Predictions of a model fitted to DFT for real and hypothetical materials

ML-hybrid DFT (HSE06) run on NaSm3Hf3As2PtO18 in P21/c (remark: 4f levels left out) finished: estimated band gap Eg = 3.86 eV